1. Tb4Ru3Zn16 (P4/mmm): ML-DFT-r2SCAN bulk resistivity times mean free path along the axis where the product is largest 39.8 ×10⁻¹⁶ Ω m²
2. Sr2Ir4AuAs3 (P-4m2): ML-DFT-r2SCAN maximum Drude plasma frequency 3.51 eV
3. Cu3Ni2Pd2 (Cmmm): ML-DFT-r2SCAN interband part of Im ε(ω) at a photon energy of 2 eV 17.9
4. MnInPO4 (Pna21): ML-r²SCAN+U μ0M 0.000 T